Predictions of a model fitted to DFT for known or invented materials.

Compound & Space group & System & Theory & Remark & Result \\
\hline
tetragonal Ga$_{2}$SiSe & I-42d, no. 122 & interstitial Se (Se$_\text{i}$), at the chemical potential limit most favorable to the defect & ML-r²SCAN with HSE06 band edges & further charges may be stable & formation energy ΔE$_{f}$ with the Fermi level at the center of the bandgap 3.00 eV \\
Zr(0001) on LaScO3(100) (orthorhombic perovskite structure) & - & - & ML-r²SCAN+rVV10 & this method failed a lab check & interfacial work of separation 2.11 J m⁻² \\
triclinic C₁₈H₁₅AgN₄O₄ & P-1, no. 2 & (-121) surface, from the bulk band edges & ML-hybrid DFT (HSE06) & - & ionization potential (IP) 6.02 eV \\
Ti$_{2}$AlN/Ga$_{2}$AsSb(001) stack & - & - & ML-DFT (r2SCAN) & - & interfacial energy γ -0.35 J m⁻² \\